Learned estimates of DFT results for possibly hypothetical materials

- La2BrF (R-3m): ML-r2SCAN σ_abs/V for a small spherical nanoparticle in water at λ = 400–700 nm 33.9 μm²/μm³
- Zn2In2CoAgRu2 (P1): ML-r2SCAN σ_abs/V for a small spherical nanoparticle in water at λ = 400–700 nm 15.0 μm²/μm³
- Cu5Zn2 (C2/c): ML-r2SCAN σ_abs/V for a small spherical nanoparticle in water at λ = 400–700 nm 26.2 μm²/μm³
- Y2Rh3Si2 (C2/m): ML-r2SCAN σ_abs/V for a small spherical nanoparticle in water at λ = 400–700 nm 16.0 μm²/μm³